Surrogate-model predictions

compound & space group & system & functional & result \\
\hline
alpha-Al2O3 & R-3c & substitutional C on the O sublattice paired with Na substituting for Al & ML-HSE06 & binding energy of the complex formed via C_O(-1) + Na_Al(-2) → C_O–Na_Al(-3) -1.23 eV \\
w-AlN & - & Li_Al substitutional defect and interstitial N side by side & ML-estimated HSE06 & charge-conserving binding energy for Li_Al(0) + N_i(+2) → Li_Al–N_i(+2) 3.26 eV \\